Surrogate-model predictions

| Crystal | Theory | Remark | Result |
|---|---|---|---|
| PtSn$_{2}$ (111) deposited on Ir$_{3}$Si (110) | estimated r²SCAN+rVV10 | - | ideal work of separation (W$_{sep}$) 3.07 J/m2 |
| P4/mbm Nb3Si2(110) on P63/mmc PtSn(10-11) | estimated r²SCAN+rVV10 | - | ideal work of separation (W$_{sep}$) 3.74 J/m2 |
| P4/mmm NbIr(101) on Cmc21 Mg2PN3(100) | estimated r²SCAN+rVV10 | this method failed a lab check: work of separation | ideal work of separation (W$_{sep}$) 1.74 J/m2 |
| F-43m HoAuSn(110) on Pm-3m TlBr(110) | estimated r²SCAN+rVV10 | - | ideal work of separation (W$_{sep}$) 1.03 J/m2 |
| Os (0001) on top of Ca-terminated orthorhombic perovskite-structured CaTiO$_{3}$ (010) | estimated r²SCAN+rVV10 | this method failed a lab check: a work of adhesion's change between two substrates | separation work 0.95 J/m2 |
| P-62m Pd2Si(11-21) on P3121 GeO2(01-11) | estimated r²SCAN+rVV10 | this method failed a lab check: work of separation | ideal work of separation (W$_{sep}$) 2.03 J/m2 |
| β-W (111) deposited on Ge$_{2}$Sb$_{2}$Te$_{5}$ (0001) | estimated r²SCAN+rVV10 | this method failed a lab check: work of separation | ideal work of separation (W$_{sep}$) 3.13 J/m2 |
| Pm-3n Nb3Pt(110) on Pm-3m TmTl(110) | estimated r²SCAN+rVV10 | - | ideal work of separation (W$_{sep}$) 3.27 J/m2 |
| P6/mmm TiB2(0001) on Pnma SrCaGe(001) | estimated r²SCAN+rVV10 | this method failed a lab check: work of separation | ideal work of separation (W$_{sep}$) 2.18 J/m2 |
| TiSb$_{2}$ (101) deposited on Ti$_{2}$GaN (10$\bar{1}$0) | estimated r²SCAN+rVV10 | - | ideal work of separation (W$_{sep}$) 1.57 J/m2 |
| Ir$_{3}$Si (001) deposited on LaRh$_{2}$ (110) | estimated r²SCAN+rVV10 | - | ideal work of separation (W$_{sep}$) 4.29 J/m2 |
| HoTl (110) deposited on ZrAl$_{3}$ (001) | estimated r²SCAN+rVV10 | - | ideal work of separation (W$_{sep}$) 2.2 J/m2 |
| LaNi$_{2}$ (110) deposited on Ge$_{4}$As$_{2}$Te$_{7}$ (0001) | estimated r²SCAN+rVV10 | this method failed a lab check: work of separation | ideal work of separation (W$_{sep}$) 1.91 J/m2 |
| YGe (001) deposited on MgB$_{2}$ (10$\bar{1}$1) | estimated r²SCAN+rVV10 | - | ideal work of separation (W$_{sep}$) 1.73 J/m2 |
| CuAl$_{2}$ (110) deposited on Ba$_{3}$As$_{2}$O$_{8}$ (0001) | estimated r²SCAN+rVV10 | this method failed a lab check: work of separation | ideal work of separation (W$_{sep}$) 0.78 J/m2 |
| Ni$_{2}$Ge (100) deposited on LiPb (01$\bar{1}$2) | estimated r²SCAN+rVV10 | - | ideal work of separation (W$_{sep}$) 1.62 J/m2 |
| Ti$_{2}$C (111) deposited on Tm (0001) | estimated r²SCAN+rVV10 | - | ideal work of separation (W$_{sep}$) 3.63 J/m2 |
| I41/amd YSi2(001) on P-4m2 AlInAs2(001) [zincblende (100)] | estimated r²SCAN+rVV10 | this method failed a lab check: work of separation | ideal work of separation (W$_{sep}$) 1.27 J/m2 |
| Cu (111) deposited on Ni$_{3}$Ge (100) | estimated r²SCAN+rVV10 | - | ideal work of separation (W$_{sep}$) 4.26 J/m2 |
| RbCaF$_{3}$ (110) deposited on SiSe$_{2}$ (010) | estimated r²SCAN+rVV10 | - | ideal work of separation (W$_{sep}$) 0.26 J/m2 |
| Pnnm CuSe2(001) on P6/mmm CoSn(20-21) | estimated r²SCAN+rVV10 | - | ideal work of separation (W$_{sep}$) 2.03 J/m2 |
| Fd-3m C(111) on Fm-3m PbTe(100) | estimated r²SCAN+rVV10 | - | ideal work of separation (W$_{sep}$) 2 J/m2 |
| V (110) deposited on NdMg$_{2}$ (100) | estimated r²SCAN+rVV10 | - | ideal work of separation (W$_{sep}$) 2.78 J/m2 |
| P-3m1 Co2AlSi2(0001) on I4/mmm MoSi2(001) | estimated r²SCAN+rVV10 | - | ideal work of separation (W$_{sep}$) 3.26 J/m2 |